ML estimates for real and hypothetical materials

[ML-r²SCAN+U] Li3Al2VO6 in I-4: electron density of states mass = 9.9 m_e
[ML-r²SCAN] Mn₂PdO₄ in P-1: log moment slope with log volume = 0.26
[ML-r²SCAN] MnCoIrGa in F-43m: elastic constant (C44) = 134.4 GPa
[ML-r²SCAN] Pd₄PtB₂ in Ima2: interband ε2 (1.5 eV) = 22.1
[ML-r²SCAN] CuAlS₂ in P-42m: vibrational free energy (50 K) = 46.0 meV/atom
[ML-r²SCAN+U] SnCo₃F₈ in C222, at 300 K: lattice thermal conductivity = 1.54 W/(m K)
[ML-r²SCAN] Hf4PtAg in P4/mmm: transverse sound speed = 2.03 km/s
[ML-r²SCAN] YRh₂La in R-3m: plasmonic quality −ε1/ε2 at 633 nm = 0.07
[ML-r²SCAN] YMg₂Pd₄Al in R-3m: elastic constant (C33) = 143 GPa
[ML-r²SCAN] La3HfIn2Co2N5 in P4/mmm: interband ε2 (3 eV) = 8.7
[ML-r²SCAN] Sc3Mg3Pt2 in P-62m: net moment = 0.001 μB per atom
[ML-r²SCAN] ZrTi₃Co₂ in P4mm: states at Fermi level = 0.75 per eV per atom